Machine-learning estimates for materials that may not exist (not first-principles results).

ML-r2SCAN+rVV10 with HSE06 band edges run on chromium nitride (100) (Fm-3m) covered by nickel antimonide (10-10) (P6_3/mmc) (remark: this method failed a lab check) finished: electron barrier = 0.66 eV
ML-r2SCAN+rVV10 with HSE06 band edges run on TiP2S6(100) (Fdd2) covered by aluminum(110) (Fm-3m) (remark: this method failed a lab check) finished: electron barrier = 0.51 eV
ML-r2SCAN+rVV10 with HSE06 band edges run on CdMgTe2(112) (P-4m2) [zincblende (110)] covered by yttrium monoselenide (100) (Fm-3m) (remark: this method failed a lab check) finished: electron barrier = 0.43 eV
ML-r2SCAN+rVV10 with HSE06 band edges run on Fm-3m Al(111) on C2/c SrGeO3(11-1), fit 2 (remark: this method failed a lab check) finished: electron barrier = 0.48 eV
ML-r2SCAN+rVV10 with HSE06 band edges run on SrZn2P2(0001) (P-3m1) covered by silver(110) (Fm-3m) (remark: this method failed a lab check) finished: electron barrier = 0.78 eV
ML-r2SCAN+rVV10 with HSE06 band edges run on magnesium silicon arsenide (100) (I-42d) covered by LuIr2(111) (Fd-3m) (remark: this method failed a lab check) finished: electron barrier = 0.81 eV
ML-r2SCAN+rVV10 with HSE06 band edges run on niobium iron antimonide (100) (F-43m) covered by Ag3Sn(001) (Pmmn) (remark: this method failed a lab check) finished: electron barrier = 0.46 eV
ML-r2SCAN+rVV10 with HSE06 band edges run on silver gallium selenide (110) (I-42d) covered by chromium monoboride (010) (Cmcm) (remark: this method failed a lab check) finished: electron barrier = 0.22 eV
ML-r2SCAN+rVV10 with HSE06 band edges run on indium fluoride (10-11) (R-3c) covered by diplatinum silicide (101) (I4/mmm) (remark: this method failed a lab check) finished: electron barrier = 1.52 eV
ML-r2SCAN+rVV10 with HSE06 band edges run on SrGa2Te4(010) (Cccm) covered by ruthenium(10-10) (P6_3/mmc) (remark: this method failed a lab check) finished: electron barrier = -0.23 eV
ML-r2SCAN+rVV10 with HSE06 band edges run on InGaP2(112) (P-4m2) [zincblende (110)] covered by rhodium monotelluride (10-10) (P6_3/mmc) (remark: this method failed a lab check) finished: electron barrier = 0.95 eV
ML-r2SCAN+rVV10 with HSE06 band edges run on Pm-3m ScAl3(111) on R3m MoS2(0001) (remark: this method failed a lab check) finished: electron barrier = 0.46 eV